Predictions of a model fitted to DFT (not calculations)

[ML-DFT (r2SCAN)] CaMgSi (P4/nmm), at 300 K: lattice thermal conductivity without isotope scattering = 6.1 W m⁻¹ K⁻¹
[ML-DFT (r2SCAN)] Na2Al2Sb3 (P21/c): lattice contribution to the thermal conductivity at room temperature (directional average, single isotope per element, r2SCAN + BTE) = 0.86 W m⁻¹ K⁻¹
[ML-DFT (r2SCAN)] Zn3Mg7Li2O11 (P4/mmm), calculated at 300 K: lattice thermal conductivity without isotope scattering = 12.3 W m⁻¹ K⁻¹
[ML-DFT (r2SCAN)] GaFrS2 (C2/c): lattice contribution to the thermal conductivity at room temperature (directional average, single isotope per element, r2SCAN + BTE) = 1.21 W m⁻¹ K⁻¹